Predictions of a model fitted to DFT:

With ML-r²SCAN, we obtain for Dy2ScNbO7 in Imma (remark: without LO-TO splitting) a highest-frequency Γ mode without LO–TO splitting of 840 cm^-1.